Estimates, from a fitted model

compound | ML-estimated electronic dielectric constant
SiS0.05Te1.95 | 7.7
CeP2Br2O8 | 3.3
CaTeSe4 | 9
TbNaO2 | 3.4
TbDySc4O9 | 4.2
Ag2FeIn2PO8 | 4.0
CdMnS2 | 5.3
Cd2MgSb2 [P-3m1] | 17
La3Cs10Cl19 | 2.5
La6Te23Sn6Ge8 | 20
LiSc3S5 | 6.4
Co2Cs3SbO6 | 3.3
Co0.4Ni0.6F3 | 3.2
Al0.64In0.13Ga0.23N0.9Sb0.1 | 5.3
SrGa2S4 | 4.8
Cr2BeS4 | 7.7
PO2 | 2.6
SiV4S8 | 11
copper monofluoride | 3.4
Cl4MoO5Se | 3.5
In3AsSe3S3 | 7.4
NbLiSiO5 | 3.7
Zn2Dy2O5 | 3.8
GeV4O8 | 5.9
K4SO5 | 2.2
KZnBr3 | 3.0
Sb1.55Bi0.45MnTe4 | 29
Mo2MgO4 | 4.3
Ni2Fe12Sr2O22 | 5.4
Pb2Ni3K6S8 | 5.1
Li1.8Na0.2O | 2.7
ScInO3 | 4.0